Surrogate-model predictions

Al(111) on a BeAl2O4(101) substrate / ML-estimated r2SCAN+rVV10 (remark: this method failed a lab check: a work of adhesion's change between two substrates) / work of interfacial separation per unit area 1.1 J m-2
YbSi2(11-20) [P6/mmm] on top of SrS(100) [Fm-3m] / ML-estimated r2SCAN+rVV10 (remark: this method failed a lab check: work of separation) / interface separation energy 0.8 J m-2
CaGa2As2(11-20) [R-3m] on top of AlAs(110) [F-43m] / ML-estimated r2SCAN+rVV10 / interface separation energy 0.9 J m-2
Ti5Se4(100) [I4/m] on top of ZrTe2(0001) [P-3m1] / ML-estimated r2SCAN+rVV10 / interface separation energy 0.4 J m-2
IrF3(10-14) [R-3c] on top of CuInSe2(110) [I-42d] / ML-estimated r2SCAN+rVV10 / interface separation energy 1.9 J m-2
Cu(110) [Fm-3m] on top of BN(0001) [P63/mmc] / ML-estimated r2SCAN+rVV10 (remark: this method failed a lab check: work of separation) / interface separation energy 0.5 J m-2
MgB9N(0001) [R-3m] on top of SrMg2N2(0001) [P-3m1] / ML-estimated r2SCAN+rVV10 / interface separation energy 1 J m-2
Ga(111) [Cmce] on top of TiGe2(111) [Fddd] / ML-estimated r2SCAN+rVV10 / interface separation energy 1.6 J m-2
P63/mmc Re(0001) on P63/mmc Tm(0001) / ML-estimated r2SCAN+rVV10 / interface separation energy 3.9 J m-2
FePt(001) [P4/mmm] on top of SrY2O4(100) [Pnma] / ML-estimated r2SCAN+rVV10 (remark: this method failed a lab check: work of separation) / interface separation energy 0.7 J m-2
TaIr3(110) [Pm-3m] on top of MoS2(0001) [P63/mmc] / ML-estimated r2SCAN+rVV10 (remark: this method failed a lab check: work of separation) / interface separation energy 2 J m-2
Fd-3m LaMg2(111) on P63/mmc Pt2Si3(0001) / ML-estimated r2SCAN+rVV10 / interface separation energy 2.9 J m-2
P63/mmc Co(10-10) on I-43d Y2C3(100) / ML-estimated r2SCAN+rVV10 / interface separation energy 2.6 J m-2
Ga2O3(01-12) [R-3c] on top of BaO2(001) [I4/mmm] / ML-estimated r2SCAN+rVV10 / interface separation energy 0.7 J m-2
CaS(100) [Fm-3m] on top of AlO2H(100) [Pnma] / ML-estimated r2SCAN+rVV10 / interface separation energy 0.5 J m-2
P63/mmc Ru(10-10) on P63/mmc Nb4AlC3(0001) / ML-estimated r2SCAN+rVV10 / interface separation energy 5.8 J m-2
W2C(101) [Pbcn] on top of Ru(10-10) [P63/mmc] / ML-estimated r2SCAN+rVV10 / interface separation energy 5.1 J m-2
NbB2(10-11) [P6/mmm] on top of Rh(110) [Fm-3m] / ML-estimated r2SCAN+rVV10 / interface separation energy 4.3 J m-2
FeNi3(111) [Pm-3m] on top of CsCuO(110) [Cmcm] / ML-estimated r2SCAN+rVV10 (remark: this method failed a lab check: work of separation) / interface separation energy 0.6 J m-2
NbB(010) [Cmcm] on top of Co2FeAl(110) [Fm-3m] / ML-estimated r2SCAN+rVV10 / interface separation energy 4.2 J m-2
Mo2N(101) [I41/amd] on top of Mo3Ge(100) [Pm-3n] / ML-estimated r2SCAN+rVV10 / interface separation energy 5.3 J m-2
YIr2(111) [Fd-3m] on top of TaIr3(111) [Pm-3m] / ML-estimated r2SCAN+rVV10 / interface separation energy 4.4 J m-2
FeB(001) [Pnma] on top of GaAs(100) [F-43m] / ML-estimated r2SCAN+rVV10 (remark: this method failed a lab check: work of separation) / interface separation energy 2 J m-2
BaTe(100) [Fm-3m] on top of MoSe2(0001) [P63/mmc] / ML-estimated r2SCAN+rVV10 / interface separation energy 0.3 J m-2
Al(001) on a S-terminated Ti2SC(0001) substrate / ML-estimated r2SCAN+rVV10 (remark: this method has passed no lab check, and failed one on pairs that react) / work of interfacial separation per unit area 1.7 J m-2
CaSnO3(010) [Pnma] on top of Al2O3(0001) [R-3c] / ML-estimated r2SCAN+rVV10 / interface separation energy 2.4 J m-2
R-3 NaBiO3(0001) on F-43m AlAs(110) / ML-estimated r2SCAN+rVV10 / interface separation energy 0.8 J m-2
Fm-3m BaSe(100) on P42/mnm ZnF2(101) / ML-estimated r2SCAN+rVV10 / interface separation energy 0.8 J m-2
MnIr(110) [P4/mmm] on top of Li2S(111) [Fm-3m] / ML-estimated r2SCAN+rVV10 (remark: this method failed a lab check: work of separation) / interface separation energy 1.2 J m-2
InSb(111)A [F-43m] on top of SnS(100) [Pnma] / ML-estimated r2SCAN+rVV10 / interface separation energy 0.4 J m-2
Li(110) on a Pd2Si(0001) substrate / ML-estimated r2SCAN+rVV10 (remark: this method has passed no lab check, and failed one on pairs that react) / work of interfacial separation per unit area 2.3 J m-2
CuZn(110) on a V2O5(001) substrate / ML-estimated r2SCAN+rVV10 (remark: this method failed a lab check: a work of adhesion's change between two substrates) / work of interfacial separation per unit area 1.1 J m-2